Surrogate-model predictions for materials that may not exist

Task: estimate the ML-r²SCAN+rVV10 result for the (100) facet of GeS2 (germanium disulphide) (I-43m).
Answer: ionization energy 6.3 eV